Surrogate-model predictions for possibly hypothetical materials (not calculations):

When amorphous SiO₂–Al₂O₃–Y₂O₃ (78.8 mol% SiO₂, 15.8 mol% Al₂O₃, 5.5 mol% Y₂O₃) is calculated with an ML model of a learned potential, the density (d) is 2.57 g/cm³.
When the neutral point defect V_{O} in tetragonal SrLa₂Bi₂O₂ (space group I4/mmm, #139) (O-rich) is calculated with ML-r2SCAN meta-GGA, the E_form is 6.32 eV.
We ran ML-r2SCAN meta-GGA on one fluorine and one indium atom with their lattice sites swapped in tetragonal Hf₂F₂In (space group P4/mbm, #127) (charge: 0) and found that its swap energy ΔE_swap for two nearby atoms is 2.12 eV.
We ran ML-r2SCAN meta-GGA on monoclinic Y₂PtNi₃Ge₄ (space group C2, #5) and found that its bulk modulus B is 135 GPa.
We ran ML-r²SCAN+rVV10 on monoclinic Y₆C₂PSe₃ (space group C2/m, #12) and found that its formation energy from the elements is -1.65 eV per atom.
When hexagonal Hf₁₂Nb₄SiN₁₄ (space group P6₃/mcm, #193) is calculated with ML-r2SCAN meta-GGA, the electron-phonon resistivity at 300 K is 73 μΩ cm.
When amorphous Sb17Ge14Se69 is calculated with ML-r²SCAN with HSE06's shift (remark: a learned potential made the glass; this method failed a lab check), the predicted optical band gap (Tauc) is 1.58 eV.
We ran ML-r²SCAN with HSE06 band edges on the point defect F_{O} in triclinic Ca₄P₆O₁₉ (space group P-1, #2) (remark: further charges may be stable) and found that its charge-state transition level (0/+) referenced to the VBM is 4.65 eV.
When a (100)-oriented orthorhombic Sc₅Si₂Bi₂ surface (space group Cmce, #64) is calculated with ML-r2SCAN meta-GGA, the γ_surf is 0.60 J/m^2.
We ran ML-HSE06 + SOC on the Ga₀.₆₈₇₅In₀.₃₁₂₅Sb/Zn₀.₅Hg₀.₅Se interface grown on GaSb(001) (remark: this method failed a lab check) and found that its CBO (second layer relative to the first layer) is -0.75 eV.
When orthorhombic Sc₅Rh₂In₄ (space group Pbam, #55) is calculated with ML-r2SCAN meta-GGA, the bulk modulus B is 90 GPa.
When amorphous Sc₀.₆Al₀.₄O₀.₉₈N₀.₃₅ is calculated with ML-r²SCAN with HSE06's shift (remark: a learned potential made the glass; this method failed a lab check), the predicted optical band gap (Tauc) is 4.13 eV.